Formula & Symmetry & Case & Functional & Formation energy [eV] \\
\hline
scandium arsenate (ScAsO$_4$) & No. 109 & neutral V$_\text{Sc}$ defect, Sc-rich & ML-r2SCAN meta-GGA & 13.14 \\
intermetallic CaY$_8$In$_7$Ir$_8$ & No. 189 & neutral V$_\text{Y}$ defect, Y-rich & ML-r2SCAN meta-GGA & 3.71 \\
calcium molybdenum phosphide (CaMoP$_2$) & No. 194 & neutral V$_\text{Ca}$ defect, Ca-rich & ML-r2SCAN meta-GGA & 3.13 \\
intermetallic FeNi$_4$Rh & No. 191 & neutral V$_\text{Rh}$ defect, Rh-rich & ML-r2SCAN meta-GGA & 1.62 \\